crystal & space group & theory & result \\
\hline
YNi$_3$As$_6$Au$_6$N$_4$ & No. 74 & ML-DFT-r2SCAN & λ at the reflectance dip 525 nm \\
Zr$_4$PdPt intermetallic & No. 124 & ML-DFT-r2SCAN & universal anisotropy index A^U 2.4 \\
BaAg$_6$Sn$_2$ intermetallic & No. 123 & ML-r²SCAN+rVV10 & dip reflectivity R$_{dip}$ 57 % \\
lithium yttrium niobium oxide Li$_2$YNbO$_6$ & No. 99 & ML-DFT-HSE06 & sub-bandgap reflectance 0.09 \\